* In$_{0.625}$Al$_{0.375}$P$_{0.375}$Sb$_{0.625}$/Ga$_{0.4375}$Al$_{0.5625}$Sb heterojunction, coherently strained to (001)-oriented In$_{0.5625}$Al$_{0.4375}$P: ML-HSE06 + SOC (remark: this method failed a lab check) conduction band step from In$_{0.625}$Al$_{0.375}$P$_{0.375}$Sb$_{0.625}$ to Al$_{0.5625}$Ga$_{0.4375}$Sb 0.03 eV
* InP/In0.25Al0.75As on GaAs0.5625Sb0.4375(110): ML-HSE06 + SOC (remark: this method failed a lab check) conduction band step from InP to In$_{0.25}$Al$_{0.75}$As 0.50 eV
* In$_{0.5}$Al$_{0.4375}$Ga$_{0.0625}$As/MgTe heterojunction, coherently strained to (110)-oriented InP: ML-HSE06 + SOC (remark: this method failed a lab check) conduction band step from In$_{0.5}$Al$_{0.4375}$Ga$_{0.0625}$As to MgTe 0.75 eV
* GaAs0.9375Sb0.0625/GaAs on AlAs0.75Sb0.25(001): ML-HSE06 + SOC (remark: this method failed a lab check) conduction band step from GaAs$_{0.9375}$Sb$_{0.0625}$ to GaAs 0.05 eV
* In0.8125Ga0.1875As/In0.125Al0.875Sb on InP(001): ML-HSE06 + SOC (remark: this method failed a lab check) conduction band step from In$_{0.8125}$Ga$_{0.1875}$As to In$_{0.125}$Al$_{0.875}$Sb 0.98 eV
* Zn0.125Cd0.125Mg0.75S0.75Se0.25/MgS0.4375Se0.5625 on GaAs(001): ML-HSE06 + SOC (remark: this method failed a lab check) conduction band step from Zn$_{0.125}$Cd$_{0.125}$Mg$_{0.75}$S$_{0.75}$Se$_{0.25}$ to MgS$_{0.4375}$Se$_{0.5625}$ 0.26 eV
* In0.625Al0.375As/Zn0.8125Cd0.1875Te on Al0.5625Ga0.4375Sb(001): ML-HSE06 + SOC (remark: this method failed a lab check) conduction band step from In$_{0.625}$Al$_{0.375}$As to Zn$_{0.8125}$Cd$_{0.1875}$Te 0.97 eV
* In$_{0.3125}$Ga$_{0.6875}$As$_{0.25}$Sb$_{0.75}$/InP$_{0.75}$As$_{0.25}$ heterojunction, coherently strained to (001)-oriented InAs$_{0.3125}$P$_{0.6875}$: ML-HSE06 + SOC (remark: this method failed a lab check) conduction band step from In$_{0.3125}$Ga$_{0.6875}$As$_{0.25}$Sb$_{0.75}$ to InAs$_{0.25}$P$_{0.75}$ -0.27 eV